Estimated by a model fitted to DFT

| formula | functional | W_sep [J m⁻²] |
|---|---|---|
| Cu2HgSiTe4(001) deposited on Na3OCl(100) | ML-r2SCAN+rVV10 | 0.86 |